Estimated by a model fitted to DFT

At the ML-hybrid DFT (HSE06) level, the Mg–Na complex (Mg(Hf)–Na(i)) in baddeleyite-type HfO2 shows a pair binding energy ((Mg(Hf)-Na(i))′ from Mg(Hf)′′ + Na(i)^•, positive = bound) of 1.23 eV.

At the estimated hybrid DFT (HSE06) level, the La–vacancy complex (LaAl–VO) in θ-Al2O3 (C2/m) shows a pair binding energy ((La(Al)-V(O))^•• from La(Al)^× + V(O)^••, positive = bound) of 1.79 eV.

At the ML-predicted hybrid DFT (HSE06) level, interstitial H next to interstitial Li in wurtzite GaN (P63mc) shows a pair binding energy ((H(i)-Li(i))^•• from H(i)^• + Li(i)^•, positive = bound) of -0.23 eV.

At the ML-estimated hybrid DFT (HSE06) level, the Sc–C complex (Sc(Al)–C(i)) in zinc-blende AlAs shows a pair binding energy ((Sc(Al)-C(i))^× from Sc(Al)^× + C(i)^×, positive = bound) of 0.4 eV.

At the ML-estimated hybrid DFT (HSE06) level, Mg on B's site next to Se on N's site in h-BN (P63/mmc) shows a pair binding energy (neutral pair from neutral constituents, positive = bound) of 4.97 eV.